ML-r²SCAN gives a neutral Ti vacancy in Ti4O (Cmce) (Ti-rich) an E_f (unrelaxed) of 2.88 eV.
ML-r²SCAN gives orthorhombic SeTh (Pnma) an absorption cross section per unit volume of a small sphere in water from 700 to 1350 nm of 6.24 μm²/μm³.